formula & space group & functional & formation energy per atom including spin-orbit coupling [eV atom⁻¹] \\
\hline
Zr$_2$MoGe$_6$ & P2, no. 3 & ML-DFT-r2SCAN & -0.39 \\